| Crystal | Functional | Remark | Result |
|---|---|---|---|
| amorphous Ge-Al-O-N (cation ratio Ge:Al = 55:45, N/(N+O) = 0.13) | ML-r²SCAN | a learned potential made the glass | predicted band gap Eg including band-tail states 3.10 eV |
| amorphous As25Si5Te70 | ML-HSE | a learned potential made the glass | predicted band gap excluding tail states 1.32 eV |
| amorphous SiAlSrOx (Si:Al:Sr = 52:43:5) | ML-r²SCAN | a learned potential made the glass | predicted band gap Eg including band-tail states 4.52 eV |
| amorphous Ge–Se (12 at.% Ge and 88 at.% Se) | ML-HSE | a learned potential made the glass | predicted band gap excluding tail states 2.31 eV |